| Crystal | Symmetry | Case | Method | Remark | Result |
|---|---|---|---|---|---|
| trigonal Ga2S5Zn2 | P-3m1 | - | ML-r2SCAN+rVV10 | - | mean lattice thermal conductivity with one isotope of each element at 300 K by the Boltzmann equation in r2SCAN 5.9 W/(m K) |
| triclinic AgBr6MnNa2 | P1 | - | ML-r2SCAN+U | - | energy of formation -1.16 eV/atom |
| amorphous In42Ti32Ga26 oxide | - | - | ML-r2SCAN+rVV10 | a learned potential made the glass | formation energy -2.38 eV/atom |
| monoclinic Al2Ca2MgO8Ti | P21/c | (210) slab | ML-r²SCAN | - | surface energy 1.32 J/m2 |
| Ti3CuPd3S8 | P63mc | - | ML-r²SCAN | - | predicted band gap 0.00 eV |
| monoclinic S4Sn2TeTl2 | C2/c | - | ML-r²SCAN | - | electronic permittivity by r2SCAN 7.87 |
| a-Al0.9Si0.1O1.55 on a SiGe substrate | - | - | ML-r2SCAN with hybrid band edges, after melting in r2SCAN | this method failed a lab check | electron barrier 2.19 eV |
| NiFe2Se4 | C2/m | (001) surface | ML-r2SCAN+rVV10 | - | work function 5.38 eV |
| orthorhombic CuSScSe2Sr | Cmcm | P at the S position (PS), at the allowed chemical potentials that minimize its formation energy | ML-r2SCAN with HSE06 band edges | further charges may be stable | formation energy with Fermi level in mid gap 0.87 eV |
| triclinic neodymium borate (NdBO3) | P-1 | O interstitial (O_{i}) | ML-HSE | further charges may be stable; 4f levels left out | transition level above valence band (+1/0) 0.67 eV |
| tetragonal BaLa2O5Zn | I4/mcm | Te at the O position (TeO) | ML-DD-RSH-CAM | further charges may be stable | transition level above valence band (0/-1) 4.87 eV |
| Ti3Rh5/SiGe(110) | - | - | ML-r2SCAN with HSE06 band edges | this method failed a lab check | electron barrier 0.72 eV |
| monolayer PtS2 on Sn(100) | - | - | ML-r2SCAN+rVV10 with HSE06 band edges | this method failed a lab check | electron barrier 0.75 eV |
| FeY on amorphous ZrO2 with 2 O/nm² between them | - | - | ML-r²SCAN | a learned potential made the glass | unrelaxed work of separation 3.95 J/m² |
| P63/mmc Hf(0001) on P-4m2 GaInAs2(100) [zincblende (110)] | - | - | ML-r2SCAN+rVV10 | this method failed a lab check | work of separation 2.57 J/m² |
| HfTi2Nb4V2 | Fmmm | (131) surface | ML-r²SCAN | - | work function 4.37 eV |
| Sr7Cu16HgO24 | Pmm2 | - | ML-r2SCAN+U | - | mean electron mass 2.12 m_e |
| Dy2W3Si4 | P21/c | - | ML-r²SCAN | - | bulk modulus 180 GPa |
| monoclinic O6Ti2Zr | C2/c | - | ML-r²SCAN | - | electronic permittivity 5.40 |
| amorphous Si56Zr18Al14B12 oxynitride with 45% N | - | - | ML-r2SCAN with HSE06's shift | a learned potential made the glass; this method failed a lab check | predicted Tauc gap 3.84 eV |
| YAgTh2Te6 | P-1 | - | ML-r2SCAN+rVV10 | without LO-TO splitting | top optical phonon 164 cm-1 |
| Ag(111) bonded to TiC(110) | - | - | ML-r2SCAN+rVV10 | this method failed a lab check | work of separation 2.42 J/m² |
| monoclinic CuPrS2 | P21/c | - | ML-r2SCAN+rVV10 | - | bulk modulus 82 GPa |
| CaAg10Co2 | Fmmm | - | ML-r²SCAN | - | plasma energy in r2SCAN 4.44 eV |